ML-r2SCAN predicts that BaCa3Ir (space group C2/m) has a K$_{0}$ of 20 GPa.
ML-PBEsol predicts that Ge3BiSe6S (space group P-3m1) has a K$_{0}$ of 25 GPa.
ML-r2SCAN+U gives Ra3CoNb2O9 (space group P-3m1) a K$_{0}$ of 141 GPa.
ML-r2SCAN gives KSnIO6 (space group Pmmn) a K$_{0}$ of 55 GPa.
ML-r2SCAN+rVV10 predicts that monoclinic Zn$_{3}$H$_{24}$C$_{30}$S$_{2}$N$_{4}$O$_{14}$ (space group #9) has a K$_{0}$ of 21 GPa.
ML-r2SCAN+rVV10 predicts that tetragonal YTl$_{2}$O$_{6}$ (space group #139) has a K$_{0}$ of 127 GPa.
ML-r2SCAN gives tetragonal NbMo$_{35}$Rh (space group #122) a K$_{0}$ of 270 GPa.
ML-r2SCAN gives monoclinic CaNbO$_{4}$ (space group #14) a K$_{0}$ of 106 GPa.